Output of a DFT surrogate for possibly hypothetical materials (not simulated directly).

Task: estimate the ML-r²SCAN result for NaLaOTe in No. 129 (at T = 300 K).
Answer: isotopically pure lattice thermal conductivity 3.8 W/(m K)

Q: What does ML-r²SCAN give for NbCu3TeO3 in No. 160 (at T = 300 K)?
A: The isotopically pure lattice thermal conductivity is 2.56 W/(m K).

Q: What does ML-r²SCAN+U give for NiCu2GeO5 in No. 12 (at T = 300 K)?
A: The isotopically pure lattice thermal conductivity is 9.3 W/(m K).

Q: What does ML-r²SCAN+rVV10 give for Ca2HgZnS4 in I-42m (temperature: 300)?
A: The mean lattice thermal conductivity with one isotope of each element at 300 K by the Boltzmann equation in r2SCAN is 1.46 W/(m K).

Q: What does ML-r²SCAN+U give for CuMg6CaO8 in No. 123 (at T = 300 K)?
A: The isotopically pure lattice thermal conductivity is 11.8 W/(m K).

Q: What does ML-r²SCAN give for AlAg2BO4 in No. 134 (at T = 300 K)?
A: The isotopically pure lattice thermal conductivity is 7.9 W/(m K).

Q: What does ML-r²SCAN give for C2H3K2O5P in No. 14 (temperature: 300)?
A: The mean lattice thermal conductivity with one isotope of each element at 300 K by the Boltzmann equation in r2SCAN is 0.87 W/(m K).

Task: estimate the ML-r²SCAN result for Au3Ga3UO12 in No. 47 (at T = 300 K).
Answer: isotopically pure lattice thermal conductivity 10.2 W/(m K)

Q: What does ML-r²SCAN+U give for V2InLiO7 in No. 13 (at T = 300 K)?
A: The isotopically pure lattice thermal conductivity is 2.68 W/(m K).

Q: What does ML-r²SCAN+rVV10 give for KAs in No. 14 (at T = 300 K)?
A: The isotopically pure lattice thermal conductivity is 0.84 W/(m K).

Q: What does ML-r²SCAN+rVV10 give for ZnMgS2 in No. 115 (temperature: 300)?
A: The mean lattice thermal conductivity with one isotope of each element at 300 K by the Boltzmann equation in r2SCAN is 19.2 W/(m K).

Q: What does ML-r²SCAN+rVV10 give for Bi2Ge2S5 in P-3m1?
A: The mean lattice thermal conductivity with one isotope of each element at 300 K by the Boltzmann equation in r2SCAN is 1.60 W/(m K).

Q: What does ML-r²SCAN+rVV10 give for Cr4B9P17 in P-1 (at 300 K)?
A: The isotopically pure lattice thermal conductivity is 54 W/(m K).

Task: estimate the ML-r²SCAN+rVV10 result for U2Sr3Ra3Te6S6 in No. 9.
Answer: mean lattice thermal conductivity with one isotope of each element at 300 K by the Boltzmann equation in r2SCAN 0.64 W/(m K)

Task: estimate the ML-r²SCAN result for BaBAsO5 in P3121.
Answer: mean lattice thermal conductivity with one isotope of each element at 300 K by the Boltzmann equation in r2SCAN 1.62 W/(m K)

Task: estimate the ML-r²SCAN result for Cd6SiO8 in No. 225.
Answer: mean lattice thermal conductivity with one isotope of each element at 300 K by the Boltzmann equation in r2SCAN 4.1 W/(m K)

Q: What does ML-r²SCAN+rVV10 give for AgSm2CsSe4 in No. 72?
A: The mean lattice thermal conductivity with one isotope of each element at 300 K by the Boltzmann equation in r2SCAN is 1.19 W/(m K).

Task: estimate the ML-r²SCAN+U result for BaV8O20 in P2 (at 300 K).
Answer: isotopically pure lattice thermal conductivity 1.54 W/(m K)

Task: estimate the ML-r²SCAN result for Er2Al3N5 in Pca21.
Answer: mean lattice thermal conductivity with one isotope of each element at 300 K by the Boltzmann equation in r2SCAN 9.6 W/(m K)

Task: estimate the ML-r²SCAN result for AlAsO3 in No. 62 (temperature: 300).
Answer: mean lattice thermal conductivity with one isotope of each element at 300 K by the Boltzmann equation in r2SCAN 5.8 W/(m K)

Q: What does ML-r²SCAN+rVV10 give for FeLa2Te4 in No. 4 (at T = 300 K)?
A: The isotopically pure lattice thermal conductivity is 0.79 W/(m K).

Q: What does ML-r²SCAN give for Cu9Cl2O3F in No. 1 (at T = 300 K)?
A: The isotopically pure lattice thermal conductivity is 0.68 W/(m K).

Task: estimate the ML-r²SCAN result for ZnMgBaF6 in No. 163 (at T = 300 K).
Answer: isotopically pure lattice thermal conductivity 2.28 W/(m K)

Task: estimate the ML-r²SCAN+rVV10 result for Bi3S5 in No. 2 (at T = 300 K).
Answer: isotopically pure lattice thermal conductivity 0.79 W/(m K)